Learned estimates of DFT results for known or invented materials (not simulated directly):

| crystal | symmetry | system | theory | surface energy per unit area [J/m²] |
|---|---|---|---|---|
| TlBi₃S₂Br₆(010) slab | C2 | - | ML-r2SCAN+rVV10 | 0.24 |
| Cs₄K₄Mg₃CdSn₁₅Te₁₉(101) slab | P4mm | - | ML-r2SCAN+rVV10 | 0.33 |
| SrSn6Pd3Au | I-42m | (102) surface | ML-r2SCAN | 0.66 |
| LiNi₂Rh(110) slab | Cmmm | - | ML-r2SCAN+rVV10 | 2.08 |
| Na₅MoSbSe₈(110) slab | I4̄m2 | - | ML-r2SCAN+rVV10 | 0.30 |
| Cs₂ZrSnTe₄(100) slab | P2/c | - | ML-r2SCAN+rVV10 | 0.27 |
| LaAgAlGe₂(100) slab | I4mm | - | ML-r2SCAN | 0.72 |
| Ca₈Zn₇SbO₁₆(010) slab | C2/m | - | ML-r2SCAN | 0.76 |